Predictions of a model fitted to DFT for known or invented materials (not simulated directly):

With ML-r²SCAN+U, we obtain for SrEr2CoO5 (Immm) a bulk elastic modulus of 150 GPa.